Estimated by a model fitted to DFT

bixbyite indium oxide (space group Ia-3, No. 206), B-Mn pair (B(In)–Mn(i)) by surrogate DFT-HSE06 => binding energy (positive if they attract) (B_In(0) + Mn_i(+3) → B_In–Mn_i(+3)) 1.49 eV
tetragonal SrTiO3 (space group I4/mcm), La on Sr's site next to interstitial C by ML-estimated DFT-HSE06 => binding energy (positive if they attract) (Fermi level at the host's own trapped hole's level) 0 eV